ML-DFT-r2SCAN gives Mg11Hf4Sn9 (Cmmm) a formation energy from the elements of -0.19 eV/atom. ML-r²SCAN on a learned potential's paths predicts that O migration by the vacancy mechanism in Sr2SnO4 (I4/mmm) (charge: -2, path: the easiest) has a migration barrier of 0.47 eV.